ML-r2SCAN predicts that C23H32O6 [P1] (temperature: 300 K) has a median free path of the heat carriers of 11 nm.

ML-r2SCAN predicts that SrSc2O4 [Fd-3m] (at 300 K) has a median free path of the heat carriers of 33 nm.

ML-r2SCAN gives sodium scandium selenide (Na3ScSe3) [R-3] (temperature: 300 K) a median free path of the heat carriers of 19 nm.

ML-r2SCAN predicts that ScNb3(AsO4)6 [R3] (temperature: 300 K) has a median free path of the heat carriers of 5 nm.

ML-r2SCAN gives Sr4Ti5Ge4O22 [C2/m] (temperature: 300 K) a median free path of the heat carriers of 24 nm.

ML-r2SCAN predicts that copper tin oxide (Cu3SnO5) [P1] (temperature: 300 K) has a median free path of the heat carriers of 52 nm.

ML-r2SCAN predicts that manganese beryllium arsenide (Mn2BeAs2) [P3m1] (temperature: 300 K) has a median free path of the heat carriers of 21 nm.

ML-r2SCAN predicts that Th2Mg6ScNi4Sb8 [I-42m] (temperature: 300 K) has a median free path of the heat carriers of 41 nm.

ML-r2SCAN gives magnesium platinum fluoride (MgPtF6) [Cc] (temperature: 300 K) a median free path of the heat carriers of 34 nm.

ML-r2SCAN predicts that copper scandium oxide (Cu5ScO4) [Pmma] (temperature: 300 K) has a median free path of the heat carriers of 10 nm.

ML-r²SCAN+rVV10 gives P2SeO7 [Pmn2_1] (temperature: 300 K) a median free path of the heat carriers of 9 nm.

ML-r²SCAN+rVV10 predicts that Be2SeS [P-4m2] (temperature: 300 K) has a median free path of the heat carriers of 207 nm.

ML-r2SCAN gives Ni2HgO4 [I41/a] (at 300 K) a median free path of the heat carriers of 29 nm.

ML-r2SCAN gives ErBi2O4Br [P4/mmm] (at 300 K) a median free path of the heat carriers of 31 nm.

ML-r²SCAN+U gives FePtAsO6 [C2/c] (temperature: 300 K) a median free path of the heat carriers of 50 nm.

ML-r²SCAN+rVV10 gives Zn4O3S [P-43m] (at 300 K) a median free path of the heat carriers of 138 nm.

ML-r2SCAN gives sodium barium zirconium fluoride (NaBaZr2F11) [I4/m] (temperature: 300 K) a median free path of the heat carriers of 11 nm.

ML-r2SCAN gives strontium vanadium nitride (Sr6VN5) [P6_3/mcm] (temperature: 300 K) a median free path of the heat carriers of 18 nm.

ML-r2SCAN gives Ag2Ga2SeS3 [C2] (temperature: 300 K) a median free path of the heat carriers of 6 nm.

ML-r²SCAN+rVV10 gives SrLaKSe3 [Pnma] (at 300 K) a median free path of the heat carriers of 15 nm.

ML-r²SCAN+U predicts that dinickel orthosilicate [Fd-3m] (temperature: 300 K) has a median free path of the heat carriers of 132 nm.

ML-r2SCAN gives Cs4NiPdSbP3 [Pmc2_1] (temperature: 300 K) a median free path of the heat carriers of 7 nm.

ML-r2SCAN gives Na2SiN2 [Cmc21] (at 300 K) a median free path of the heat carriers of 30 nm.

ML-r2SCAN predicts that manganese zirconium selenide (MnZrSe3) [C2/m] (temperature: 300 K) has a median free path of the heat carriers of 14 nm.

ML-r²SCAN+rVV10 predicts that Mg2Fe2Te5 [P-3m1] (at 300 K) has a median free path of the heat carriers of 15 nm.

ML-r²SCAN+rVV10 gives potassium sodium lutetium phosphide (K2NaLuP2) [Ibam] (temperature: 300 K) a median free path of the heat carriers of 24 nm.

ML-r²SCAN+rVV10 gives magnesium zinc sulfide (Mg4ZnS5) [P2/m] (temperature: 300 K) a median free path of the heat carriers of 13 nm.

ML-r2SCAN gives zinc(II) fluoride [Pnma] (temperature: 300 K) a median free path of the heat carriers of 9 nm.

ML-r2SCAN predicts that CaAl2As2O7 [R32] (temperature: 300 K) has a median free path of the heat carriers of 29 nm.

ML-r²SCAN+rVV10 gives K4Li2Cd8Te8S3 [P2_1/c] (temperature: 300 K) a median free path of the heat carriers of 15 nm.

ML-r2SCAN predicts that gadolinium yttrium nickel oxide (Gd3YNi2O9) [P2_1] (temperature: 300 K) has a median free path of the heat carriers of 41 nm.

ML-r²SCAN+rVV10 predicts that magnesium zinc selenide (MgZn2Se3) [Cc] (temperature: 300 K) has a median free path of the heat carriers of 163 nm.